Formula, Symmetry, System, Theory, Median phonon lifetime (heat-carrying modes) [ps]
rhombohedral CsTe2Y, R-3m, temp. 300 K, ML-r²SCAN+rVV10, 10.8
CsHf2Br9, P2/c, at 300 K, ML-r²SCAN+rVV10, 6.8
trigonal Al2Se4TeZn2, P-3m1, temp. 300 K, ML-r²SCAN+rVV10, 11.1
hexagonal Ag2AsBa2P, P-6m2, temp. 300 K, ML-r²SCAN+rVV10, 12.9
orthorhombic boron sulfide (B2S3), Imm2, temp. 300 K, ML-DFT-r2SCAN, 23.1
KNpO2(CO3), P63/mmc, at 300 K, ML-DFT-r2SCAN, 4.2
orthorhombic CeH2ILaO3, P2_12_12_1, temp. 300 K, ML-r²SCAN+rVV10, 8.5
Mn2MgSiSe3S, Cm, at 300 K, ML-DFT-r2SCAN, 26.5
triclinic O7Y4, P-1, temp. 300 K, ML-DFT-r2SCAN, 9.4
trigonal Ba3Ge6N4O9, P3, temp. 300 K, ML-DFT-r2SCAN, 11.3
orthorhombic CdHg3O2SSe3Zn2, Pmm2, temp. 300 K, ML-r²SCAN+rVV10, 3.01
tetragonal Ca3Ge2O7, I4/mmm, temp. 300 K, ML-DFT-r2SCAN, 3.12